Surrogate-model predictions

crystal & space group & case & theory & remark & result \\
\hline
β-gallia & C2/m & Se_O-Cl_O complex & ML-estimated HSE06 & shallow levels aren't counted & trap level Et − Ev (5+/3+) 0.47 eV \\
wurtzite GaN & P63mc & P on Ga's site next to interstitial Ga & estimated HSE06 & shallow levels aren't counted & trap level Et − Ev (+/0) 3.11 eV \\
aluminium nitride (AlN) & - & Si_Al-As_Al complex & ML-predicted HSE06 & shallow levels aren't counted & trap level Et − Ev (3+/+) 2.47 eV \\
sapphire (aluminium oxide) & - & Mg_Al-Ag_Al complex & ML-HSE06 & shallow levels aren't counted & trap level Et − Ev (2-/3-) 2.91 eV \\
α-quartz SiO2 & P3221 & F on O's site next to interstitial K & estimated HSE06 & shallow levels aren't counted & trap level Et − Ev (0/2-) 7.47 eV \\
monoclinic ZrO2 & P21/c & Ti on Zr's site next to Ti on Zr's site & ML-estimated HSE06 & shallow levels aren't counted & trap level Et − Ev (+/0) 0.45 eV \\
HfZrO4 & Pc & K on Hf's site next to P on Hf's site, an ordered alloy & estimated HSE06 & shallow levels aren't counted & trap level Et − Ev (0/2-) 1.76 eV \\
2H-molybdenum(IV) sulfide & - & Crᵢ-Mg_Mo complex & ML-estimated HSE06 & shallow levels aren't counted & trap level Et − Ev (0/-) 0.51 eV \\
monoclinic hafnium dioxide & P2₁/c & W_Hf-W_Hf complex & ML-estimated HSE06 & shallow levels aren't counted & trap level Et − Ev (2-/3-) 5.51 eV \\
elemental silicon (Si) & - & Ni_Si-Al_Si complex & surrogate HSE06 & shallow levels aren't counted & trap level Et − Ev (0/-) 0.63 eV \\
HfSiO4 & I41/amd & Al on Hf's site next to Mo on Si's site & estimated HSE06 & shallow levels aren't counted & trap level Et − Ev (-/2-) 6.04 eV \\
aluminium arsenide (AlAs) & - & v_As-N_As complex & estimated HSE06 & shallow levels aren't counted & trap level Et − Ev (+/-) 1.27 eV \\
zinc(II) oxide (ZnO) & - & N_O-Al_Zn complex & ML-estimated HSE06 & shallow levels aren't counted & trap level Et − Ev (+/0) 0.57 eV \\
indium gallium zinc oxide (InGaZnO₄) & P2/m & Nᵢ-Mn_In complex, chemically ordered alloy & ML-HSE06 & shallow levels aren't counted & trap level Et − Ev (3+/2+) 0.33 eV \\
cubic Sc2O3 & Ia-3 & In on Sc's site next to interstitial Na & ML-estimated HSE06 & shallow levels aren't counted & trap level Et − Ev (+/-) 5.03 eV \\
zinc-blende InP & F-43m & Y on In's site next to interstitial F & estimated HSE06 & shallow levels aren't counted & trap level Et − Ev (+/-) 0.31 eV \\
magnesia (MgO) & - & Fᵢ-Coᵢ complex & surrogate HSE06 & shallow levels aren't counted & trap level Et − Ev (-/2-) 6.38 eV \\
gallium(III) phosphide (GaP) & - & Crᵢ-Y_Ga complex & estimated HSE06 & shallow levels aren't counted & trap level Et − Ev (2+/+) 0.24 eV \\
cubic boron monoarsenide & F4̄3m & F_As-Ag_B complex & surrogate HSE06 & shallow levels aren't counted & trap level Et − Ev (+/0) 0.23 eV \\
boron nitride (BN) & F4̄3m & Coᵢ-Sb_B complex & ML-predicted HSE06 & shallow levels aren't counted & trap level Et − Ev (4+/3+) 0.76 eV \\
rutile germanium oxide & - & Na_Ge-Li_Ge complex & ML-predicted HSE06 & shallow levels aren't counted & trap level Et − Ev (-/2-) 1.49 eV \\
gallium(III) arsenide (GaAs) & - & W_Ga-Se_As complex & surrogate HSE06 & shallow levels aren't counted & trap level Et − Ev (+/0) 0.88 eV \\
rhombohedral lanthanum aluminum oxide & - & Alᵢ-B_Al complex & ML-estimated HSE06 & shallow levels aren't counted & trap level Et − Ev (+/0) 5.03 eV \\
rutile titania & P4₂/mnm & Zn_Ti-Nb_Ti complex & ML-predicted HSE06 & shallow levels aren't counted & trap level Et − Ev (-/2-) 3.25 eV \\